# Neural-network predictions for known or invented materials (not first-principles results)

We ran ML-r²SCAN+rVV10 on Hf6AgHg [Pm-3, cubic] and found that its estimated band gap is 0.00 eV. When CsK2LuTa2O8 [P-3m1] is calculated with ML-r²SCAN, the estimated band gap is 5.02 eV. We ran ML-r²SCAN+rVV10 on LaVS4 [P21/c] and found that its estimated band gap is 1.36 eV. We ran ML-r²SCAN on Sc2TiInN [P4/mmm, tetragonal] and found that its estimated band gap is 0.00 eV. When BaSr2LaIr [P4/mmm] is calculated with ML-r²SCAN, the estimated band gap is 0.00 eV. We ran ML-r²SCAN on K2PtO3 [P63/mcm] and found that its estimated band gap is 2.20 eV. We ran ML-r²SCAN on TiCd2Tc2O11 [P-62m] and found that its estimated band gap is 2.22 eV. When Si16H14Br2Sn2O2 [P21/c] is calculated with ML-r²SCAN+rVV10, the estimated band gap is 2.18 eV. When EuNiIn2 [Cmcm, orthorhombic] is calculated with ML-r²SCAN, the estimated band gap is 0.00 eV. When Dy2VSi [I41md] is calculated with ML-r²SCAN (remark: 4f levels left out), the estimated band gap is 0.00 eV. When Ta6AlPd4Pt3W3 [P2_1/m, monoclinic] is calculated with ML-r²SCAN, the estimated band gap is 0.00 eV. We ran ML-GGA-PBEsol on MgPt2Si [Cmcm] and found that its estimated band gap is 0.00 eV.